Ga6 Ni1 Si2 [P-62m]
functional: ML-r2SCAN
mean sound velocity vm: 2.21 km/s

BaSrPt2Ga4 [Amm2]
functional: ML-r2SCAN
mean sound velocity vm: 1.97 km/s

Cu5 Ge1 Mg4 [P4/mmm]
functional: ML-r2SCAN
mean sound velocity vm: 2.82 km/s

Fe2 S4 Sr1 [Cmcm]
functional: ML-r2SCAN+U
mean sound velocity vm: 3.10 km/s

B4 Ta2 V1 [Immm]
functional: ML-r2SCAN+rVV10
mean sound velocity vm: 4.99 km/s

Au1 Cu1 In1 Sc1 [F-43m]
functional: ML-r2SCAN
mean sound velocity vm: 2.06 km/s

La2 Mn1 N3 [Immm]
functional: ML-r2SCAN
mean sound velocity vm: 3.94 km/s

C1 V3 [Fm-3m]
functional: ML-r2SCAN
mean sound velocity vm: 4.53 km/s

TlO(OH) [P213]
functional: ML-r2SCAN
mean sound velocity vm: 2.27 km/s

Ca1 Ge4 Ir2 Ni1 [Amm2]
functional: ML-r2SCAN
mean sound velocity vm: 2.59 km/s

Cu2 In3 Pd22 Pt4 V3 [C2/m]
functional: ML-r2SCAN
mean sound velocity vm: 2.56 km/s

Ca2 Mg2 Se6 Ti1 [P1]
functional: ML-r2SCAN
mean sound velocity vm: 2.63 km/s